Machine-learning estimates for possibly hypothetical materials (not calculations)

When amorphous Al2O3 covered by Ga3Al is calculated with ML-DFT (r2SCAN) (remark: a learned potential made the glass; this method failed a lab check), the metal gate effective work function is 3.85 eV.
When amorphous SiO2 covered by Ru3Ta is calculated with ML-DFT (r2SCAN) (remark: a learned potential made the glass; this method failed a lab check), the metal gate effective work function is 4.23 eV.
When amorphous HfSiO4 covered by crystalline Mo3HfN4 is calculated with ML-DFT (r2SCAN) (remark: a learned potential made the glass; this method failed a lab check), the metal gate effective work function is 3.96 eV.
We ran ML-DFT (r2SCAN) on amorphous Al2O3 covered by Pt3Si, with 4.5 interfacial O atoms per nm² (remark: a learned potential made the glass; this method failed a lab check) and found that its metal gate effective work function is 5.81 eV.
We ran ML-DFT (r2SCAN) on NiNb on amorphous Al2O3 (remark: a learned potential made the glass; this method failed a lab check) and found that its metal gate effective work function is 4.01 eV.
We ran ML-DFT (r2SCAN) on amorphous HfSiO4 covered by crystalline Zr3ScC4 (remark: a learned potential made the glass; this method failed a lab check) and found that its metal gate effective work function is 3.85 eV.
When crystalline Mo3Ir on amorphous SiO2 is calculated with ML-DFT (r2SCAN) (remark: a learned potential made the glass; this method failed a lab check), the metal gate effective work function is 4.37 eV.
When crystalline Nb3ZrN4 on amorphous ZrO2 with 7 O/nm² between them is calculated with ML-DFT (r2SCAN) (remark: a learned potential made the glass; this method failed a lab check), the metal gate effective work function is 4.73 eV.
When amorphous HfO2 covered by InZr is calculated with ML-DFT (r2SCAN) (remark: a learned potential made the glass; this method failed a lab check), the metal gate effective work function is 3.65 eV.
We ran ML-DFT (r2SCAN) on amorphous SiO2 covered by Zn3Al (remark: a learned potential made the glass; this method failed a lab check) and found that its metal gate effective work function is 4.03 eV.
We ran ML-DFT (r2SCAN) on crystalline MoScN2 on amorphous Al2O3 with 4.5 O/nm² between them (remark: a learned potential made the glass; this method failed a lab check) and found that its metal gate effective work function is 5.40 eV.
We ran ML-DFT (r2SCAN) on crystalline BeZn on amorphous HfO2 (remark: a learned potential made the glass; this method failed a lab check) and found that its metal gate effective work function is 3.71 eV.
We ran ML-DFT (r2SCAN) on amorphous ZrO2 covered by FeIr (remark: a learned potential made the glass; this method failed a lab check) and found that its metal gate effective work function is 4.61 eV.
We ran ML-DFT (r2SCAN) on AuNb on amorphous Al2O3 with 4.5 O/nm² between them (remark: a learned potential made the glass; this method failed a lab check) and found that its metal gate effective work function is 4.90 eV.
When amorphous Al2O3 covered by largely disordered Be3Zn, with 7 interfacial O atoms per nm² is calculated with ML-DFT (r2SCAN) (remark: a learned potential made the glass; this method failed a lab check), the metal gate effective work function is 3.69 eV.
When amorphous SiO2 covered by ZrRu is calculated with ML-DFT (r2SCAN) (remark: a learned potential made the glass; this method failed a lab check), the metal gate effective work function is 3.69 eV.